Neural-network predictions for real and hypothetical materials (not calculations).

trigonal Ta<sub>17</sub>Al<sub>5</sub>Pb<sub>2</sub>O<sub>54</sub> (P-3) | ML-r²SCANh | estimated energy gap including spin-orbit interaction 3.16 eV
monoclinic Ga<sub>5</sub>Mg<sub>9</sub>As<sub>10</sub>P (C2/m) | ML-HSE06 | estimated energy gap including spin-orbit interaction 1.06 eV
cubic AgNb31N32 (Pm-3m, cubic) | ML-r2SCAN | estimated energy gap including spin-orbit interaction 0.01 eV
monoclinic C<sub>9</sub>H<sub>14</sub>BrAlO<sub>6</sub> (C2/c) | ML-HSE06 | estimated energy gap including spin-orbit interaction 5.64 eV
rhombohedral AuLaTeO (R-3m) | ML-r²SCAN+rVV10 | estimated energy gap including spin-orbit interaction 0.64 eV
tetragonal BiCa<sub>2</sub>Ba<sub>2</sub>SbN (I4mm) | ML-r²SCAN+rVV10 | estimated energy gap including spin-orbit interaction 0.00 eV
orthorhombic MnCs<sub>2</sub>Te<sub>2</sub> (Ibam) | ML-HSE06+D3 | estimated energy gap including spin-orbit interaction 3.02 eV
orthorhombic HfScLiSe<sub>4</sub> (Imma) | ML-HSE06 | estimated energy gap including spin-orbit interaction 1.34 eV
tetragonal PrZrO<sub>4</sub> (P4/nbm) | ML-GW (G0W0 from r²SCAN) (remark: 4f levels left out) | estimated energy gap including spin-orbit interaction 4.02 eV
Ta2RhIrAs2 (Pm) | ML-HSE06 | estimated energy gap including spin-orbit interaction 1.23 eV
hexagonal BiSc<sub>4</sub>O<sub>3</sub> (P6<sub>3</sub>/mmc) | ML-HSE06 | estimated energy gap including spin-orbit interaction 0.00 eV
orthorhombic Zr<sub>2</sub>Y<sub>6</sub>NaN<sub>9</sub> (C222) | ML-HSE06 | estimated energy gap including spin-orbit interaction 1.10 eV